Estimates for ideal, clean interfaces

At the ML-estimated r2SCAN+rVV10 level, the Ti3AlC(100)/neodymium monosulfide (100) interface shows a work of separation of 2.32 J/m².
According to ML-estimated r2SCAN+rVV10, the niobium diboride (10-11)/titanium(0001) interface has a work of separation of 4.38 J/m².